A fitted model's guesses for possibly hypothetical materials.

* crystalline HfAlN2/amorphous HfSiO4 gate stack, interfacial oxygen 2 nm⁻²: ML-r²SCAN (remark: a learned potential made the glass; this method failed a lab check) effective workfunction Φ_eff 3.67 eV
* crystalline ReTiN2/amorphous Al2O3 gate stack: ML-r²SCAN (remark: a learned potential made the glass; this method failed a lab check) effective workfunction Φ_eff 4.12 eV
* Mg3Lu/amorphous Al2O3 gate stack: ML-r²SCAN (remark: a learned potential made the glass; this method failed a lab check) effective workfunction Φ_eff 3.37 eV
* AuTc on amorphous HfO2: ML-r²SCAN (remark: a learned potential made the glass; this method failed a lab check) effective workfunction Φ_eff 4.56 eV
* Os/amorphous ZrO2 gate stack, interfacial oxygen 4.5 nm⁻²: ML-r²SCAN (remark: a learned potential made the glass; this method failed a lab check) effective workfunction Φ_eff 4.93 eV
* crystalline Ti3MoC4/amorphous Al2O3 gate stack, interfacial oxygen 7 nm⁻²: ML-r²SCAN (remark: a learned potential made the glass; this method failed a lab check) effective workfunction Φ_eff 4.47 eV
* IrTc/amorphous ZrO2 gate stack: ML-r²SCAN (remark: a learned potential made the glass; this method failed a lab check) effective workfunction Φ_eff 4.51 eV
* crystalline HfTa on amorphous Al2O3: ML-r²SCAN (remark: a learned potential made the glass; this method failed a lab check) effective workfunction Φ_eff 3.71 eV
* crystalline IrSi/amorphous ZrO2 gate stack: ML-r²SCAN (remark: a learned potential made the glass; this method failed a lab check) effective workfunction Φ_eff 4.17 eV
* crystalline AlW/amorphous Al2O3 gate stack: ML-r²SCAN (remark: a learned potential made the glass; this method failed a lab check) effective workfunction Φ_eff 3.88 eV
* La3Mg/amorphous ZrO2 gate stack: ML-r²SCAN (remark: a learned potential made the glass; this method failed a lab check) effective workfunction Φ_eff 3.57 eV
* LuIr/amorphous ZrO2 gate stack: ML-r²SCAN (remark: a learned potential made the glass; this method failed a lab check) effective workfunction Φ_eff 3.70 eV
* GaSi/amorphous HfO2 gate stack: ML-r²SCAN (remark: a learned potential made the glass; this method failed a lab check) effective workfunction Φ_eff 3.78 eV
* PtSi/amorphous ZrO2 gate stack: ML-r²SCAN (remark: a learned potential made the glass; this method failed a lab check) effective workfunction Φ_eff 4.19 eV
* PdW/amorphous HfO2 gate stack: ML-r²SCAN (remark: a learned potential made the glass; this method failed a lab check) effective workfunction Φ_eff 4.29 eV
* crystalline Zr3ZnN4/amorphous Al2O3 gate stack: ML-r²SCAN (remark: a learned potential made the glass; this method failed a lab check) effective workfunction Φ_eff 3.45 eV
* crystalline Be3NbC4/amorphous HfO2 gate stack, interfacial oxygen 7 nm⁻²: ML-r²SCAN (remark: a learned potential made the glass; this method failed a lab check) effective workfunction Φ_eff 4.15 eV
* HfTl/amorphous HfO2 gate stack: ML-r²SCAN (remark: a learned potential made the glass; this method failed a lab check) effective workfunction Φ_eff 3.60 eV
* crystalline CrNb/amorphous Al2O3 gate stack: ML-r²SCAN (remark: a learned potential made the glass; this method failed a lab check) effective workfunction Φ_eff 3.89 eV
* BiZr/amorphous ZrO2 gate stack: ML-r²SCAN (remark: a learned potential made the glass; this method failed a lab check) effective workfunction Φ_eff 3.72 eV
* crystalline ScZrN2/amorphous ZrO2 gate stack, interfacial oxygen 2 nm⁻²: ML-r²SCAN (remark: a learned potential made the glass; this method failed a lab check) effective workfunction Φ_eff 3.85 eV
* largely disordered LaTa on amorphous HfO2 with 7 O/nm² between them: ML-r²SCAN (remark: a learned potential made the glass; this method failed a lab check) effective workfunction Φ_eff 3.28 eV
* crystalline HfNb on amorphous ZrO2: ML-r²SCAN (remark: a learned potential made the glass; this method failed a lab check) effective workfunction Φ_eff 3.62 eV
* crystalline PdTiN2/amorphous Al2O3 gate stack: ML-r²SCAN (remark: a learned potential made the glass; this method failed a lab check) effective workfunction Φ_eff 4.09 eV
* Zn3Ir/amorphous SiO2 gate stack: ML-r²SCAN (remark: a learned potential made the glass; this method failed a lab check) effective workfunction Φ_eff 3.83 eV
* MoNi on amorphous HfO2: ML-r²SCAN (remark: a learned potential made the glass; this method failed a lab check) effective workfunction Φ_eff 4.14 eV
* BiCa/amorphous Al2O3 gate stack: ML-r²SCAN (remark: a learned potential made the glass; this method failed a lab check) effective workfunction Φ_eff 3.48 eV
* Ta3Ni on amorphous ZrO2 with 2 O/nm² between them: ML-r²SCAN (remark: a learned potential made the glass; this method failed a lab check) effective workfunction Φ_eff 3.91 eV
* SnNb/amorphous SiO2 gate stack: ML-r²SCAN (remark: a learned potential made the glass; this method failed a lab check) effective workfunction Φ_eff 4.43 eV
* largely disordered TiZr/amorphous ZrO2 gate stack, interfacial oxygen 7 nm⁻²: ML-r²SCAN (remark: a learned potential made the glass; this method failed a lab check) effective workfunction Φ_eff 3.55 eV
* crystalline W3Ta/amorphous ZrO2 gate stack, interfacial oxygen 4.5 nm⁻²: ML-r²SCAN (remark: a learned potential made the glass; this method failed a lab check) effective workfunction Φ_eff 4.05 eV
* TaPt on amorphous HfO2 with 2 O/nm² between them: ML-r²SCAN (remark: a learned potential made the glass; this method failed a lab check) effective workfunction Φ_eff 4.20 eV